Machine-learning estimates, not calculations

| crystal | theory | remark | ideal work of separation (W$_{sep}$) [J/m2] |
|---|---|---|---|
| β-Mn-type Mo$_{3}$Al$_{2}$C(110)/cubic ZrRh$_{3}$(110) interface | estimated r²SCAN+rVV10 | - | 4.98 |
| tetragonal Sn(100)/NaTl-type LiGa(110) interface | estimated r²SCAN+rVV10 | - | 1.14 |
| tetragonal MgSiAs$_{2}$(101)/cubic TiPtGe(100) interface | estimated r²SCAN+rVV10 | - | 1.93 |
| Fd-3m C(110) on Pnma Sr3GeO(001) | estimated r²SCAN+rVV10 | - | 1.55 |
| P63/mmc Re(10-10) on Cmcm InI(010) | estimated r²SCAN+rVV10 | this method failed a lab check: work of separation | 1.36 |
| cubic LuRh$_{2}$(111)/cubic HfPdSn(100) interface | estimated r²SCAN+rVV10 | this method failed a lab check: work of separation | 3.63 |
| P4/nmm ZrSiS(001) on Pm-3m FeNi3(100) | estimated r²SCAN+rVV10 | - | 2.57 |
| cubic LaSn$_{3}$(110)/tetragonal ThOSe(001) interface | estimated r²SCAN+rVV10 | this method failed a lab check: work of separation | 0.76 |
| Fm-3m Pd(111) on Pm-3m ErMg(111) | estimated r²SCAN+rVV10 | - | 4.39 |
| L12 ScRh$_{3}$(100)/tetragonal CuInS$_{2}$(110) interface | estimated r²SCAN+rVV10 | this method failed a lab check: work of separation | 2.51 |
| hexagonal Sr(10$\bar{1}$0)/orthorhombic IrSi(011) interface | estimated r²SCAN+rVV10 | - | 2.38 |
| L12 ScRh$_{3}$(100)/tetragonal TiAlN$_{2}$(001) [rock salt (100)] interface | estimated r²SCAN+rVV10 | - | 3.75 |